| formula | theory | interfacial energy σ [J/m²] |
|---|---|---|
| 3C-SiC (110) with a lanthanum monogermanide overlayer | ML-r2SCAN | 1.86 |